Approximate values from a learned model for real and hypothetical materials.

With ML-r2SCAN, we obtain for the (100) surface of HfB4O8 (C2/c) an ionization energy of 7.88 eV.
Calculations on the a-SiO2/a-HfO2 heterostructure with a ternary oxide interlayer of 75 cation% W and 25 cation% Ta with ML-r2SCAN (remark: a learned potential made the glass; this method failed a lab check; the HfO2 is largely crystalline) yield a threshold shift of -0.216 V.
Calculations on Zr3Zn6InSn16 (Ibam) with ML-r2SCAN yield an energy of formation of -0.06 eV/atom.
Calculations on the interface of AlGaSb (Al fraction 0.5) with In0.25Al0.0625Ga0.6875P, coherently strained to (001)-oriented In0.375Al0.625As with ML-HSE06 with spin–orbit coupling (remark: this method failed a lab check) yield an electron barrier from the first layer into the second of -0.21 eV.